TaN(101̄1) [P6̄m2] deposited on MgS(100); ML-r²SCAN+rVV10 with HSE06 band edges (remark: this method failed a lab check); electron barrier: 0.5 eV